These calculated values have been blurred a little, so none is exact.

Evaluating the migration barrier (in all three dimensions) for He(i) migration in Y2O3 (Ia-3, #206, bixbyite, q = 0) with approximate HSE06 hybrid DFT gives 1.0 eV.
Within the approximate HSE06 hybrid DFT approximation, the binding energy (positive if they attract) (Fermi level at mid-gap) for a complex of a substitutional aluminum impurity and a substitutional sulfur impurity (Al(C)–S(C)) in diamond (C) takes the value about 3.25 eV.
The approximate r2SCAN (VASP, relaxed) segregation energy from the bulk for sample 4 of silicon contacted by amorphous Ni0.50Si0.50 with the Si atom at site 4 of plane 1 (adjacent to 2 Ni and 2 Si) replaced by B is about 0.61 eV.
This section concerns Co(i) migration in HfO2 (Pca2_1, #29, polar orthorhombic, q = 0, unpaired electrons: 1), whose migration barrier (along [0 0 1]) in approximate r2SCAN meta-GGA is 1.9 eV.
For a complex of sulfur on the oxygen site and hydrogen in an interstitial position (S(O)–H(i)) in monoclinic Ga2O3, the approximate HSE06 hybrid DFT binding energy (positive if they attract) (between neutral defects) is -0.10 eV.
The transition level below conduction band (+1/-1) obtained with approximate HSE06 hybrid DFT for a complex of strontium on the hafnium site and tantalum on the hafnium site (Sr(Hf)–Ta(Hf)) in ordered Hf0.5Zr0.5O2 (Pc, #7, ordered mixed crystal) (remark: the host may rearrange around Sr_Hf–Ta_Hf(+1)) is about 4.79 eV.
Density functional theory with approximate HSE06 hybrid DFT puts the metastable transition level above valence band (+1/0) for a complex of nitrogen on the oxygen site and titanium on the hafnium site (N(O)–Ti(Hf)) in baddeleyite-type HfO2 at about 2.22 eV.
For the electron barrier from the first layer into the second for the InP0.5625As0.4375–InP heterointerface on InP(001), the approximate HSE06 + spin-orbit coupling value is about 0.36 eV.
Going by approximate HSE06 + spin-orbit coupling, the electron barrier from the first layer into the second for In0.1875Al0.1875Ga0.625N/GaN on GaN(10−10) should be about 0.33 eV.
